Values estimated by a neural network for possibly hypothetical materials (not calculations):

formula; symmetry; system; functional; remark; result
Zr₆Nb₃P₂C; P1̄, No. 2; (011) slab; ML-r2SCAN; -; work function 3.51 eV
amorphous Ga23Ge23Sb12Te42; -; -; ML-r²SCAN+rVV10; a learned potential made the glass; density 5.49 g/cm³
Y₄Pd₂Al₅; P2/m, No. 10; -; ML-r2SCAN; -; plasma frequency 3.85 eV
1L PtS₂/Ir(111); -; -; ML-r²SCAN+rVV10 with HSE06 band edges; this method failed a lab check; electron barrier 1.27 eV